Estimated by a model fitted to DFT

surrogate HSE06 gives interstitial Te, q = 0 in polar orthorhombic HfO2 a kinetic barrier to long-range diffusion of 1.08 eV.
estimated HSE06 predicts that a complex of substitutional Bi on the Si sublattice and Ga replacing a Si atom in 4H-SiC has a stabilization energy of the pair in Bi_Si(-1) + Ga_Si(-1) → Bi_Si–Ga_Si(-2) of -0.34 eV.